formula, symmetry, theory, bulk modulus [GPa]
GdCo3ZnB, P6/mmm, ML-DFT (r2SCAN), 145
BiIr2Te3, P21, ML-DFT (r2SCAN), 120
B16SiSb15, I-43m, ML-DFT (r2SCAN), 101
WMoN4, P21, ML-DFT (r2SCAN), 315
W3MoB4Se11S, Pnma, ML-DFT (r2SCAN), 37.9
Sc3InSi3Ag9, I4/m, ML-DFT (r2SCAN), 102
Ba6Th2Fe13Os3, R-3m, ML-DFT (r2SCAN), 47.6
Sc5TeO4, Immm, ML-DFT (r2SCAN), 134
scandium oxyorthosilicate, C2/c, ML-DFT (r2SCAN), 138
Rh3In2Al, Cmmm, ML-DFT (r2SCAN), 183
YCrOSe2, C2/m, ML-DFT (r2SCAN), 101
Ge2Sb2O, I4/mmm, ML-DFT (r2SCAN), 42.8
WSnAs, C2/m, ML-DFT (r2SCAN), 125
Sc5MgRh6, Immm, ML-DFT (r2SCAN), 146
Y4Ru7Ge6, C2/m, ML-DFT (PBEsol), 159
Sr2AgSn8, P4/mmm, ML-DFT (r2SCAN), 46.0
ZrV4Sb4, I4/m, ML-DFT (PBEsol), 96
BaCa7Mg4Bi4Sb4, P21/m, ML-r2SCAN+rVV10, 38.9
Sn3SiO5, P4/m, ML-DFT (r2SCAN), 39.1
TaNb7Zn7Sn, P4/mmm, ML-DFT (r2SCAN), 149
strontium iodate, F222, ML-DFT (r2SCAN), 32.5
KZrTa4SiBO16, I-4m2, ML-r2SCAN+rVV10, 206
Ca5Lu2O8, Immm, ML-DFT (r2SCAN), 119
Ca9O14, R3, ML-r2SCAN+U, 93